Estimates, from a fitted model

Table. ML-estimated energy gap [eV].
Hg7.5As3.5P0.5Cl6: 1.9
FeH3GaCl3: 3.7
Sm2Co(CrO4)2(TeO3)2: 2.1
CsYMgTe3 [Cmcm]: 2.1
SrGeO2: 2.8
VMn0.25Re0.75O4: 0.69
Cs2La2TeSe2Cl8: 2.8
FeCu2GeSO3: 2.1
antimony phosphide (SbP): 0.8
Li5Al0.95Ga0.05S4: 4.4
Li7Cu2O8: 1.5
La3CuSiSe7: 2.1
Mg5B0.9Au2.1O9F: 2.9
Ho2Mn2Se7: 1.0
SrLaAlH8: 3.2
Ge2CS: 1.5
MoS1.7Se0.3: 1.8
Nd20S12Cl4O63: 6.1
K0.32Cs0.48Fe1.6Se2: 0.72
Ti2NiO5: 2.4
Rb0.15In3Ag0.85Te5: 0.73
Cu1.67Ag0.33ZnSnSe4: 1.0
LuN2BiO8: 3.4
NaTaSiO5: 4.9